Machine-learning estimates, not calculations

Formula & Space group & System & Method & Remark & Result \\
\hline
HfZrO4 & Pc & W in place of one Hf atom beside Ti at a Hf site, an ordered alloy & ML-estimated HSE06 & - & energy lowering upon pairing, Ti_Hf(-2) + W_Hf(-3) → Ti_Hf–W_Hf(-5) -0.56 eV \\
monoclinic ZrO2 & - & 1NN complex of a single Cl atom replacing O with the Te-on-O substitution & ML-HSE06 & - & association energy for Cl_O(+1) + Te_O(+6) → Cl_O–Te_O(+7) -0.23 eV \\
B4 ZnO & - & complex of substitutional indium on the zinc sublattice and a potassium atom at an interstitial site & ML-HSE06 & - & binding energy associated with In_Zn(+1) + K_i(+1) → In_Zn–K_i(+2) -0.48 eV \\
h-BN & P63/mmc & Be_B-Na_i complex & ML-estimated HSE06 & - & E_B (neutral) 6.03 eV \\
wurtzite AlN & - & interstitially diffusing Ti [+4] & ML-predicted r2SCAN & - & migration enthalpy 2.02 eV \\
rhombohedral LaAlO3 & - & H_i defect in the first coordination shell of Y substituting for La & surrogate HSE06 & - & binding energy with pair and constituents neutral 0.15 eV \\
α-Al2O3 & - & nearest-neighbor pair of Se replacing an O atom and F at an O site & ML-HSE06 & shallow levels aren't counted & thermodynamic +4/+3 level above the valence band 0.07 eV \\
C & Fd-3m & Zn on the C sublattice and one Cl atom in an interstitial position on neighbouring sites & ML-HSE06 & - & binding energy (positive if they attract) (Fermi level at mid-gap) 3.93 eV \\